Learned estimates of DFT results for possibly hypothetical materials (not calculations).

PdIn2 [I4/mmm]; ML-r2SCAN; density of electronic states at ε_F 0.34 per eV per atom